Formula  Theory  Barrier height ΦBn [eV]
In(101) on Ti-ended PbTiO3(100) (tetragonal perovskite structure)  ML-r²SCAN+rVV10 with HSE06 band edges  0.61
film of Pd (001) on HfSiO4 (100)  ML-r²SCAN+rVV10 with HSE06 band edges  3.23
film of Cr (110) on BaWO4 (001)  ML-r²SCAN+rVV10 with HSE06 band edges  1.50
film of Cu3Au (111) on NaF (110)  ML-r²SCAN+rVV10 with HSE06 band edges  3.74
Ag(111) on YTaO4(−111) (M′-fergusonite structure)  ML-r²SCAN+rVV10 with HSE06 band edges  1.72
film of Pt (001) on Zr-ended CaZrO3 (010)  ML-r²SCAN+rVV10 with HSE06 band edges  3.03
Ag(001) on AlN(11−20) (wurtzite structure)  ML-r²SCAN+rVV10 with HSE06 band edges  2.97
film of Pt3Sn (111) on Ta3N5 (011)  ML-r²SCAN+rVV10 with HSE06 band edges  0.43